ML estimates for real and hypothetical materials

| crystal | space group | theory | electronic part of the relative permittivity (εel) |
|---|---|---|---|
| Y2ScAlS6 | R3 | ML-HSE06 | 6.11 |
| CsSmS2 | P63/mmc | ML-r2SCAN and r2SCAN+rVV10 | 4.69 |
| Ca4MnTiO8 | P-1 | ML-r2SCAN and HSE06 | 4.53 |
| Ca3Ge2P4 | P21/c | ML-r2SCAN | 9.2 |